At the ML-r2SCAN meta-GGA level, Ir9Rh2Co (P4/mmm) shows a free-carrier plasma frequency of 5.7 eV. According to ML-r2SCAN meta-GGA, FeTa2Si2 (C2/m) has a free-carrier plasma frequency of 1.9 eV. At the ML-r2SCAN meta-GGA level, Co4Fe6Cr4AlSi5 (R-3m) shows a free-carrier plasma frequency of 1.8 eV. At the ML-r2SCAN meta-GGA level, Co3Fe5 (I4/mmm) shows a free-carrier plasma frequency of 6.1 eV. According to ML-r2SCAN meta-GGA, Tb3La2 (P-3m1) has a free-carrier plasma frequency of 2.8 eV. According to ML-r2SCAN meta-GGA, InCu2 (Pnma) has a free-carrier plasma frequency of 7.2 eV. According to ML-r2SCAN+rVV10, Sr2Pd4Bi3Sb (P-4m2) has a free-carrier plasma frequency of 3.9 eV. According to ML-r2SCAN meta-GGA, Ba5Mg2B10PdRh13 (C2/c) has a free-carrier plasma frequency of 2.3 eV. At the ML-r2SCAN meta-GGA level, RhEuTeO6 (Immm) shows a free-carrier plasma frequency of 0.6 eV. According to ML-r2SCAN meta-GGA, RhAs4 (P21/c) has a free-carrier plasma frequency of 2.9 eV. According to ML-r2SCAN meta-GGA, PbMn4Ge (P4/nmm) has a free-carrier plasma frequency of 2.6 eV. At the ML-r2SCAN+rVV10 level, PdSr3N4 (Immm) shows a free-carrier plasma frequency of 1.8 eV. According to ML-r2SCAN meta-GGA, Zr6CuAg (I4/mmm) has a free-carrier plasma frequency of 3.0 eV. According to ML-r2SCAN meta-GGA, YAg6Zn6 (Immm) has a free-carrier plasma frequency of 5.1 eV. According to ML-r2SCAN meta-GGA, In4Ni18Ge2P3 (P-62m) has a free-carrier plasma frequency of 2.9 eV. At the ML-r2SCAN meta-GGA level, GaCr3 (Fm-3m) shows a free-carrier plasma frequency of 2.0 eV.